Cs₂Zn₅SiTe₇Se₂ (P4̄m2) was studied in ML-r2SCAN+rVV10, where its hole mass equals 0.74 m₀. Within ML-DFT (r2SCAN), In₁₂ZnAl₃ (P4/mmm) is found to have a K0 of 46.4 GPa. A (201̄)-oriented surface of Ta₁₂O₂₉ (C2/m) was studied in ML-DFT (r2SCAN), where its E_vac − EF equals 3.69 eV. Within ML-DFT (r2SCAN), LaV₃O₉ (P6₃/m) is found to have a shear elastic modulus of 15.5 GPa. Within ML-DFT (r2SCAN), ZnCo₃SnSb₃Mo₆O₂₆ (C2/c) (remark: without LO-TO splitting) is found to have a highest Γ-point phonon frequency of 937 1/cm. Within ML-r2SCAN with HSE06's shift, amorphous As40Ge16Ga9Te35 (remark: a learned potential made the glass; this method failed a lab check) is found to have a predicted Tauc gap energy ET of 0.68 eV. Within an ML model of a dielectric-dependent hybrid with spin–orbit coupling, the SrGeO₃/NaTaO₃ heterojunction, (001) orientation, at the in-plane lattice constant of NaSbO₃ (remark: this method failed a lab check) is found to have a valence band offset of SrGeO₃ with respect to NaTaO₃ of 0.47 eV. a-Ga–Ge–Se (24 at.% Ga, 35 at.% Ge and 41 at.% Se) was studied in ML-r2SCAN+rVV10 (remark: a learned potential made the glass), where its gravimetric density equals 4.95 g/cm³.